A fitted model's guesses (not calculations)

Crystal & Functional & Remark & VBM of Ba₀.₅Sr₀.₅HfO₃ relative to KTaO₃ [eV] \\
\hline
Ba₀.₅Sr₀.₅HfO₃/KTaO₃ heterostructure, pseudomorphic on KTaO₃(001) & an ML model of a dielectric-dependent hybrid with spin–orbit coupling & this method failed a lab check & -0.10 \\